Neither calculated nor measured, every value below is a machine-learned model's estimate of what the named method would find. Some random noise has been added.

Result for an interface between ZrSi₂ and Ge(111) containing C occupying one Ge site (remark: an idealized interface), ML-r²SCAN level, dopant segregation energy (best interface site relative to the semiconductor interior, negative if the interface is preferred): -0.89 eV.
Property: energy of segregation (dopant at the optimal interface site minus dopant in the semiconductor); system: one C atom in an interstitial position at the buried interface of IrGe (MnP type)-covered Si(111) (remark: an idealized interface); ML-r²SCAN value: -1.6 eV.
In the case of the Zn-on-Si substitution at the junction of HfN and SiGe(110) (remark: an idealized interface), the best-site segregation energy from ML-r²SCAN is about 0.0 eV.
With ML-HSE06, the binding energy (positive if they attract) (between neutral defects) for a complex of a vanadium dopant on a boron site and the manganese interstitial in zinc blende BAs is 1.62 eV.
Question: For the complex formed when one F atom in an interstitial position joins the Be3V cluster in Ge, what is the trapping energy (energy released when the neutral cluster binds one more neutral interstitial) in ML-HSE06? Answer: 3.4 eV.
Result for the Al(111)/TaSi₂(11-21) junction incorporating 1.0e15 O atoms per square centimetre (remark: this method has passed no lab check, and failed one on pairs that react), ML-r2SCAN+rVV10 level, relaxed work of adhesion: 1.3 J/m².
Method: ML-r²SCAN; property: relaxed separation energy per unit area; structure: the NiAl(110)-on-V₂C(111) interface carrying 3.0e14 atoms/cm² of F (remark: not checked against measurements); value: about 1.44 J/m².
With the ML-HSE06 functional, the binding energy of the complex (neutral defects, energy released on pairing) for the Na–Bi complex (Na_i–Bi_O) in m-hafnium(IV) oxide works out to 2.56 eV.
With ML-HSE06, the binding energy (positive if they attract) (between neutral defects) for the complex formed by an interstitial Na atom and a Co-on-Ge substitution in zinc-blende Si<sub>0.5</sub>Ge<sub>0.5</sub> (an ordered alloy) is about 1.3 eV.
ML-r²SCAN | a single As atom replacing Si at the boundary between Si(100) and a film of AlO₁.₂₉N₀.₁₄ (remark: an idealized interface; a learned potential made the glass) | segregation energy (negative when the best interface site is more stable than a site inside the semiconductor) | -0.21 eV
At the ML-HSE06 level, the E_bind for neutral defects (> 0 is attractive) for the Cl-N pair (Cl_O–N_O) in A-La2O3 is 2.7 eV.
With ML-HSE06, the E_b (> 0 is attractive) for neutral defects for rhenium on the silicon site neighboring the sodium interstitial in zinc blende SiGe (an ordered alloy) is about 1.41 eV.
Within ML-HSE06, the binding energy (neutral defects, isolated defects minus complex) for a Si–Mn defect pair (Si(F)–Mn(Ca)) in fluorite calcium fluoride comes to 6.7 eV.
The ML-r²SCAN interfacial segregation energy for Fe at an interstitial site at the junction of NiGa and SiGe(100) (remark: an idealized interface) is about -2.4 eV.
ML-r²SCAN | an extra Pd atom between lattice sites at the interface that Ge(100) forms with Sc₀.₉Si₀.₁O₁.₅₅ (remark: an idealized interface; a learned potential made the glass) | interface segregation energy (referenced to the dopant inside the semiconductor, negative if the best interface site attracts it) | -0.12 eV
